Approximate values from a learned model (not first-principles results).

ML-DFT (r2SCAN) run on Ge1 O7 V2 (space group C2/m), (31-1) face, from the bulk band edges finished: valence band maximum below the vacuum level = 8.57 eV
ML-DFT (r2SCAN) run on Cr6 Sc5 Sn6 Zn4 (space group Cmmm) finished: unscreened plasma frequency = 1.91 eV